- amorphous Si68Ta22Sr6Y4 oxynitride with 17% N: an ML model of a learned potential mass density (ρ) 3.8 g cm⁻³
- Li4FeNpO6 (space group C2, No. 5): ML-r2SCAN+U effective mass (holes) 15 m_e
- monolayer MoSe2/Fe(110): ML-r2SCAN+rVV10 with HSE06 band edges (remark: this method failed a lab check) E_c − E_F at the interface 0.8 eV
- CaAl2Se4 (space group Cmcm, No. 63): ML-r²SCAN effective mass of electrons 0.4 m_e
- P-6m2 InSe(0001) on Fd-3m Si(110), fit 2: ML-r2SCAN+rVV10 with HSE06 band edges VBO (InSe relative to Si) 0.1 eV
- LaHO (space group F-43m, No. 216), temperature: 300: ML-r²SCAN directionally averaged lattice thermal conductivity κ_l at 300 K for a monoisotopic composition (Peierls–Boltzmann equation, r2SCAN) 21 W m-1 K-1
- C24H16S4 (space group Cm, No. 8): ML-r2SCAN+rVV10 effective mass (holes) 4 m_e
- β-Al1.25In0.25Ga0.5O3/β-Al0.75In0.5Ga0.75O3 on β-Al0.75In0.25GaO3(001): an ML model of a dielectric-dependent hybrid + SOC (remark: this method failed a lab check) CBO (β-Al0.75In0.5Ga0.75O3 relative to β-Al1.25In0.25Ga0.5O3) -0.6 eV
- monolayer MoSSe (Se side down)/Ta2Se: ML-r2SCAN+rVV10 work of adhesion W_adh for rigid separation 0.3 J m⁻²
- MgFeAl (space group Imma, No. 74): ML-r²SCAN plasma energy ħω_p 3.4 eV
- amorphous HfSiZrAlOx (Hf:Si:Zr:Al = 51:27:16:6): ML-r2SCAN+rVV10 (remark: a learned potential made the glass) per-atom formation energy -3.5 eV/atom
- monolayer SnS2 on Al(110): ML-r2SCAN+rVV10 work of adhesion W_adh for rigid separation 7.6 J m⁻²